Task: estimate the ML-r2SCAN, quasi-harmonic to first order result for Zr4GaN2 (Cmcm).
Answer: r2SCAN-calculated average linear thermal expansivity at room temperature 7.0 ×10⁻⁶ K⁻¹

Q: What does ML-r2SCAN, quasi-harmonic to first order give for Zr2Co2Zn (Immm)?
A: The r2SCAN-calculated average linear thermal expansivity at room temperature is 9.8 ×10⁻⁶ K⁻¹.

Q: What does ML-r2SCAN, quasi-harmonic to first order give for ZnSeO4 (I4/mmm)?
A: The r2SCAN-calculated average linear thermal expansivity at room temperature is 13.6 ×10⁻⁶ K⁻¹.

Task: estimate the ML-r2SCAN, quasi-harmonic to first order result for orthorhombic strontium lanthanum beryllium boride (Sr3LaBe2B28) (Cmmm).
Answer: r2SCAN-calculated average linear thermal expansivity at room temperature 4.8 ×10⁻⁶ K⁻¹

Q: What does ML-r2SCAN, quasi-harmonic to first order give for tetragonal LiSr2C3H (P4/mbm)?
A: The r2SCAN-calculated average linear thermal expansivity at room temperature is 15.5 ×10⁻⁶ K⁻¹.

Task: estimate the ML-DFT-r2SCAN result for orthorhombic strontium indium germanide (Sr4InGe3) (Pmm2).
Answer: direction-averaged coefficient of linear thermal expansion (CLTE) at room temperature 15.4 ×10⁻⁶ K⁻¹

Task: estimate the ML-r2SCAN, quasi-harmonic to first order result for orthorhombic LaNiIrGaGe (Cmmm).
Answer: r2SCAN-calculated average linear thermal expansivity at room temperature 10.6 ×10⁻⁶ K⁻¹

Q: What does ML-r2SCAN, quasi-harmonic to first order give for tetragonal nickel tin arsenide (Ni6SnAs) (P4/mmm)?
A: The r2SCAN-calculated average linear thermal expansivity at room temperature is 13.0 ×10⁻⁶ K⁻¹.